Surrogate-model predictions

- mullite-type Bi2Al4O9(001) deposited on tetragonal ThOS(001): ML-r2SCAN+rVV10 ideal work of separation 0.48 J m-2
- D03 LaMg3(100) deposited on cubic BaS(100): ML-r2SCAN+rVV10 (remark: this method failed a lab check: work of separation) ideal work of separation 0.64 J m-2
- P4/mcc TaTe4(100) on F-43m ZnSe(110): ML-r2SCAN+rVV10 (remark: this method failed a lab check: work of separation) ideal work of separation 0.26 J m-2
- Ta-terminated TaN(10−11) (tungsten carbide type)/AgMg(110) interface: ML-r2SCAN+rVV10 (remark: this method has passed no lab check, and failed one on pairs that react) ideal work of separation 2.77 J m-2
- L21 Co2MnAl(100) deposited on bcc Nb(100): ML-r2SCAN+rVV10 ideal work of separation 4.28 J m-2
- I-43d Y2C3(110) on Cmc21 BaMgF4(010): ML-r2SCAN+rVV10 (remark: this method failed a lab check: work of separation) ideal work of separation 1.12 J m-2
- Fm-3m HgF2(111) on Pnma BaI2(001): ML-r2SCAN+rVV10 ideal work of separation 0.84 J m-2
- cubic ScPtSb(110) deposited on tetragonal AgAlSe2(101): ML-r2SCAN+rVV10 ideal work of separation 1.19 J m-2
- P4/nmm ZrSiSe(001) on Pnma Ni2Si(001): ML-r2SCAN+rVV10 ideal work of separation 1.19 J m-2
- D03 LaMg3(110) deposited on fcc Pb(111): ML-r2SCAN+rVV10 ideal work of separation 1.46 J m-2
- hexagonal CaIn2P2(0001) deposited on orthorhombic BaPdS2(010): ML-r2SCAN+rVV10 ideal work of separation 0.92 J m-2
- tetragonal TaO2(101) deposited on monoclinic ScAl3N4(010) [wurtzite (11-20)]: ML-r2SCAN+rVV10 (remark: this method failed a lab check: work of separation) ideal work of separation 3.01 J m-2